{"formula": "In3ScS6", "sg": "P21/m", "case": "(20-1) surface", "xc": "ML-r²SCAN+rVV10", "γ_surf [J/m²]": 0.51}